# Output of a DFT surrogate for materials that may not exist

monoclinic CsSiH (P2₁/m)
functional: ML-r2SCAN+rVV10
mh*: 1.08 m_e

tetragonal Cs₃NiO₂ (P4₂/mnm)
functional: ML-r2SCAN+rVV10
mh*: 14.4 m_e

monoclinic Na₄Y₄ZrNp₂S₁₃ (P2/m)
functional: ML-r2SCAN+rVV10
mh*: 2.94 m_e

orthorhombic Na₂NpTeO₇ (Ama2)
functional: ML-DFT (r2SCAN)
mh*: 25.8 m_e

monoclinic SnNb₂O₆ (P2₁/c)
functional: ML-DFT (r2SCAN)
mh*: 2.22 m_e

BaPdF4 (I4/mcm)
functional: ML-r2SCAN+rVV10
mh*: 12.6 m_e

orthorhombic Nb₂O₅ (Pmmn)
functional: ML-DFT (r2SCAN)
mh*: 2.61 m_e

orthorhombic Ba₄Li₄Al₃BiTe₁₂ (Cmcm)
functional: ML-r2SCAN+rVV10
mh*: 0.89 m_e

monoclinic Cs₂Na₃Br₅ (C2/m)
functional: ML-r2SCAN+rVV10
mh*: 3.00 m_e

orthorhombic BaGa₂Ti₂O₈ (Pmn2₁)
functional: ML-DFT (r2SCAN)
mh*: 11.5 m_e

monoclinic CdBe₅I₁₂ (C2/m)
functional: ML-r2SCAN+U+rVV10
mh*: 2.77 m_e

monoclinic Pb₂(C₂O₄)Cl₂ (C2/m)
functional: ML-DFT (r2SCAN)
mh*: 1.90 m_e

monoclinic Sr₂PaV₃IrO₁₃ (P2/c)
functional: ML-DFT (r2SCAN)
mh*: 7.3 m_e

trigonal KInSb₄ (P-3)
functional: ML-DFT (r2SCAN)
mh*: 0.46 m_e

triclinic CaInGa₂CoWO₁₀ (P-1)
functional: ML-r2SCAN+U
mh*: 6.8 m_e

monoclinic BaSr₂As₂ (Cm)
functional: ML-r2SCAN+rVV10
mh*: 1.20 m_e

Ba2Hf3Te8 (C2/m)
functional: ML-r2SCAN+rVV10
mh*: 0.66 m_e

rhombohedral Ba₄Bi₂S₇ (R-3m)
functional: ML-r2SCAN+rVV10
mh*: 0.99 m_e

monoclinic Rb₂ZnCe₂Te₆ (C2/m)
functional: ML-r2SCAN+rVV10
mh*: 1.96 m_e

triclinic Rb₂Nb₂Zn₃O₉ (P-1)
functional: ML-DFT (r2SCAN)
mh*: 8.7 m_e

LiZnAlF6 (P-31c)
functional: ML-DFT (r2SCAN)
mh*: 7.9 m_e

SrNi2O4 (P-1)
functional: ML-r2SCAN+U
mh*: 2.34 m_e

orthorhombic RbNb₄Br₁₁ (Pmma)
functional: ML-r2SCAN+rVV10
mh*: 3.13 m_e

monoclinic C₂₁H₄₀N₈O₁₁ (P2₁)
functional: ML-r2SCAN+rVV10
mh*: 16.4 m_e